# Values estimated by a neural network for known or invented materials (not simulated directly)

With ML-DFT (r2SCAN), we obtain for a PtSb contact to GaN(10-10) an interface energy of 1.52 J/m².